Neural-network predictions for possibly hypothetical materials:

ML-HSE run on (001) Cu2MoSe4 surface (I-42m), from the bulk band edges finished: ionization energy = 5.80 eV
ML-r2SCAN+rVV10 run on monolayer PbI2 on Co(10-10) finished: unrelaxed work of separation = 0.58 J/m²
ML-r2SCAN+U run on CaTiTe2O7 (Cm) finished: mean electron effective mass = 2.09 m_e
ML-r²SCAN run on Pd5AgGa (P4/mmm) finished: bulk modulus = 155 GPa
ML-r2SCAN+rVV10 with HSE06 band edges run on P-3m1 Tm2O2S(0001) on I4/mmm Bi2O2Te(103) (remark: 4f levels left out) finished: valence offset (film less substrate) = -1.44 eV
ML-HSE run on Mn2Ir(IO3)6 (R-3) finished: predicted band gap = 1.89 eV
ML-r2SCAN+U run on Fe4Ni2SnGeO12 (Cmcm) finished: predicted band gap = 1.88 eV
an ML model of the study of a defect (r2SCAN, against HSE06's band edges) run on BeSnAsP (Cc), Sb on As's site (remark: further charges may be stable) finished: defect's formation energy in mid-gap, under the growth that favours it = 0.32 eV
ML-RPBE run on (010) CaAu5Ga2 surface (Immm) finished: adsorption energy of CO by RPBE = -0.25 eV
ML-HSE run on ScIn4N5 (I4/m), N antisite on the In site (N_In) (remark: further charges may be stable) finished: transition level above valence band (+1/0) = 1.01 eV
ML-r2SCAN+rVV10 with HSE06 band edges run on β-KBiS2(10-14)/tetragonal ZrO2(001) heterointerface, coincidence cell 2 finished: valence offset (film less substrate) = 2.62 eV
ML-HSE run on C6H6CaCl2N2O (Pc) finished: electronic permittivity = 2.67
ML-r²SCAN run on Y2NiSi (Amm2), (011) surface finished: work function = 2.99 eV
ML-r2SCAN with HSE06 band edges run on Be9Zn3CdHg2S15 (P-1), S vacancy, in the growth that favours it most (remark: further charges may be stable) finished: formation energy with Fermi level in mid gap = 1.87 eV
ML-r2SCAN+rVV10 run on GeTeS glass (atomic ratio Ge:Te:S = 9:64:27) (remark: a learned potential made the glass) finished: formation energy = 0.03 eV/atom
ML-r2SCAN+rVV10 run on Hg2CdTeSe2 (I-4m2) finished: formation energy = -0.35 eV/atom